Estimated by a model fitted to DFT

1. hexagonal Li<sub>3</sub>P (0001) covered by fcc Pd (111): estimated r2SCAN+rVV10 (remark: this method failed a lab check: work of separation) work of separation 1.8 J/m²
2. orthorhombic IrSi (011) covered by fcc Au (110): estimated r2SCAN+rVV10 work of separation 2.3 J/m²